Machine-learning estimates, not calculations

Se_O with a neighbouring V_O carrying total charge 0 in monoclinic HfO2 was studied in estimated r2SCAN, where its energy barrier for diffusion (excluding formation) equals 3.18 eV.
Within ML-HSE06, a complex of B substituting for C and Sn replacing a C atom in 4H-SiC is found to have a binding energy of the pair in charge state -1 of 0.12 eV.